## BaTeMo6P5 (space group P-3m1)
ML-r²SCAN results
largest intraband plasma frequency: 3.01 eV

## Ga2ZnCaBa2F14 (space group Cm, #8), at 300 K
ML-r²SCAN results
lattice thermal conductivity along [001]: 1.20 W/m-K

## GaYO2Te (space group Cmc21, #36)
ML-r²SCAN results
dimensionless Fröhlich coupling strength for electrons: 1.51

## Rh3B2Se3 (space group P3m1, #156)
ML-r²SCAN results
Young's modulus: 82 GPa

## Al3Sr5F19(120) surface (space group I4/m, #87), from the bulk band edges
ML-r²SCAN results
EA: 0.97 eV

## HfZrSb2 (space group P21, #4)
ML-r²SCAN results
bulk modulus of elasticity: 109 GPa

## AuPd2Ca8 (space group Cm, #8)
ML-r²SCAN results
λ × ρ0: 28.2 ×10⁻¹⁶ Ω m²

## Zn3LiCu12 (space group P4/mmm, #123)
ML-r²SCAN results
total density of states (TDOS) at EF: 0.278 per eV per atom

## Ti19Mo13 (space group Fm-3m, #225)
ML-r²SCAN results
total density of states (TDOS) at EF: 0.89 per eV per atom

## Ni5Y2B4 (space group C2/m, #12)
ML-r²SCAN results
interband imaginary permittivity ε″ at 1.25 eV: 26.2

## Sn2Zr3Th3Ge (space group I4mm, #107)
ML-r²SCAN results
T_vis of a 10 nm film: 23.9 %

## RhTiPt2 (space group I-4m2, #119)
ML-r²SCAN results
width of the hyperbolic frequency range: 0.000 eV

## In2Sc3 (space group R-3m, #166)
ML-r²SCAN results
√⟨v_F²⟩: 3.08 ×10⁵ m/s

## Sn2La (space group I4/mmm, #139)
ML-r2SCAN+rVV10 results
θ_Debye: 217 K

## AcBO2S (space group Imm2)
ML-r²SCAN results
stabilisation energy of the hole polaron: 169 meV

## SnY2ZnO6 (space group R3, #146), at 300 K
ML-r²SCAN results
κ-weighted median phonon speed: 3.01 km/s

## Ni6SbSe2 (space group I4mm)
ML-r²SCAN results
shear-wave speed cs: 2.40 km/s

## Ni12Na (space group R-3m, #166)
ML-r²SCAN results
average volume per atom: 11.7 Å3/atom

## BiCd2AgS4 (space group I-42m, #121)
ML-HSE06 results
net magnetic moment μ: 0.000 μ_B/atom

## CoIrRuZr (space group F-43m, #216)
ML-r²SCAN results
12 component of the elastic stiffness tensor in Voigt notation: 186 GPa

## AlPd2Rh3 (space group Fd-3m, #227)
ML-r²SCAN results
ħω_p (intraband, unscreened): 4.57 eV

## GaPtSc2Si (space group P42/mmc, #131)
ML-r²SCAN results
remark: probably metallic, and in good metals electrons carry most of the heat
minimum lattice thermal conductivity: 0.93 W/m-K

## C12H9NO3W2 (space group P-1, #2)
ML-HSE06 results
estimated direct gap Eg^dir: 2.56 eV

## AuPdCaSr (space group Amm2, #38)
ML-r²SCAN results
12 component of the elastic stiffness tensor in Voigt notation: 37 GPa

## Pt9TaMg3 (space group F-43m, #216)
ML-r²SCAN results
Poisson's ratio: 0.321

## Ru2RaBaS3O3 (space group R3m, #160)
ML-r²SCAN results
Young's modulus: 74 GPa

## CuNi4Ti (space group F-43m, #216)
ML-r²SCAN results
A^U: 0.114

## OsAg4ScCsCl12 (space group C2, #5)
ML-r2SCAN with spin–orbit coupling results
conduction band spin-splitting energy: 2.8 meV

## Sn2Pd5K (space group Immm, #71)
ML-r²SCAN results
ħω_p (intraband, unscreened): 4.13 eV

## Cu2AuTi8 (space group C2/m, #12)
ML-r²SCAN results
√⟨v_F²⟩: 1.61 ×10⁵ m/s

## Ca2BaP2 (space group P-3m1, #164)
ML-r2SCAN+rVV10 results
cV(298 K): 0.420 J g⁻¹ K⁻¹

## AuCaF5 (space group P-1, #2)
ML-r2SCAN+U+rVV10 shifted to the HSE06 gap results
long-wavelength refractive-index anisotropy: 0.172